Estimates for ideal, clean interfaces

[ML-predicted r2SCAN+rVV10] NaHoS2(10-14) on a KO(110) substrate: work of separation = 0.68 J/m²
[ML-predicted r2SCAN+rVV10] TiRu(100) on a ZrGe2(010) substrate: work of separation = 4.31 J/m²
[ML-predicted r2SCAN+rVV10] ThRh3(111) on a SrGeTeO6(0001) substrate (remark: this method failed a lab check: work of separation): work of separation = 0.91 J/m²
[ML-predicted r2SCAN+rVV10] I4/m Nb4N5(100) on Im-3m Mo(100): work of separation = 3.78 J/m²
[ML-predicted r2SCAN+rVV10] SrPd2(111) on an In6WO12(0001) substrate (remark: this method failed a lab check: work of separation): work of separation = 1.38 J/m²
[ML-predicted r2SCAN+rVV10] Nb3Sn(111) on a Si(111) substrate (remark: this method failed a lab check: work of separation): work of separation = 3.69 J/m²
[ML-predicted r2SCAN+rVV10] GaSe(0001) [P6_3/mmc] on a HgCdTe2(112) [zincblende (110)] substrate: work of separation = 0.2 J/m²
[ML-predicted r2SCAN+rVV10] PdSb2(110) on a MoP(10-10) substrate: work of separation = 1.68 J/m²